Estimates for ideal, clean interfaces

ThCl₄ (001) on a Ba₂SnO₄ (001) substrate | surrogate r²SCAN+rVV10 | ideal work of separation (W_sep) 0.76 J/m²
TiSb₂ (101) on a MnPd (110) substrate | surrogate r²SCAN+rVV10 | ideal work of separation (W_sep) 2.46 J/m²